Estimates, from a fitted model

For each compound: ML-estimated E_g [eV]; ML-estimated heat conductivity [W/(m K)]; ML-estimated volume per atom [Å³]; ML-estimated incompressibility [GPa]; ML-estimated formation energy [eV/atom]
Ga0.08Fe1.92NiO4 | 2.0 8.2 10.32 187 -1.64
Cl12Cs4Pb3Sn (Pnma) | 2.7 0.355 34.3 19.8 -1.65
Cs0.8K0.2InSe2 | 2.6 0.62 34.8 18.1 -1.09
KNd2CuSe4 | 1.6 1.30 26.8 46.4 -1.71
BiCl6Cs2Rb | 3.3 0.381 35.9 15.4 -1.79
BaCa0.99Sr0.8Se3 | 3.4 2.39 30.5 44.0 -2.29
Na0.8Li1.2SrGeS4 | 3.8 1.69 21.8 39.0 -1.42
Ag2.06Zn1.02Ge0.5415Al0.0285Ti0.41Se4 (I-4) | 1.4 0.411 24.0 51 -0.50